# Output of a DFT surrogate for real and hypothetical materials (not simulated directly)

1L-MoTe₂/Ta₂Se interface | ML-r2SCAN+rVV10 | W_ad (unrelaxed): 0.34 J/m2